Machine-learning estimates, not calculations

surrogate r²SCAN+rVV10 predicts that a cubic TaC(100)/cubic Co₂MnGa(110) stack has a W_sep of 2.93 J m⁻². surrogate r²SCAN+rVV10 predicts that an orthorhombic CrB(111)/orthorhombic Ba₂ZnAs₂(010) stack (remark: this method failed a lab check: work of separation) has a W_sep of 1.08 J m⁻². surrogate r²SCAN+rVV10 gives a hexagonal Pr(0001)/cubic CoSi(111) stack a W_sep of 3.83 J m⁻². surrogate r²SCAN+rVV10 predicts that a tetragonal TaO₂(101)/face-centered cubic Al(111) stack has a W_sep of 1.95 J m⁻². surrogate r²SCAN+rVV10 gives I4/mcm CoSn2(101) on Fm-3m SrO(100) (remark: this method failed a lab check: work of separation) a W_sep of 0.57 J m⁻². surrogate r²SCAN+rVV10 predicts that P63/mmc Ta2GaC(0001) on F-43m BeTe(111)B (remark: this method failed a lab check: work of separation) has a W_sep of 2.13 J m⁻². surrogate r²SCAN+rVV10 predicts that a rhombohedral NiBr₂(0001)/cubic GeTe(111) stack has a W_sep of 0.24 J m⁻². surrogate r²SCAN+rVV10 gives a hexagonal AuSn(0001)/scheelite-type CaZnF₄(112) stack (remark: this method failed a lab check: work of separation) a W_sep of 0.48 J m⁻². surrogate r²SCAN+rVV10 predicts that a CrSi2-type TaGe₂(0001)/monoclinic NbAs₂(10-1) stack has a W_sep of 2.01 J m⁻². surrogate r²SCAN+rVV10 predicts that F-43m GaP(110) on P-4m2 HgCdTe2(112) [zincblende (110)] has a W_sep of 0.61 J m⁻². surrogate r²SCAN+rVV10 predicts that an orthorhombic Ni₂Si(001)/tetragonal Ta₅Si₃(101) stack has a W_sep of 4.53 J m⁻². surrogate r²SCAN+rVV10 gives a tetragonal TiGa₃(001)/hexagonal La(0001) stack a W_sep of 2.63 J m⁻².